Surrogate-model predictions

Formula	Theory	Work of separation [J/m²]
Cr(110) on Ti2N(210)	estimated r2SCAN+rVV10	3.62
Fm-3m Au(110) on Fm-3m ZrN(100)	estimated r2SCAN+rVV10	2.18